## Mn1 Na2 O2 in #164
ML-r2SCAN+U results
constant-volume specific heat (Cv, 298 K): 0.81 kJ/(kg K)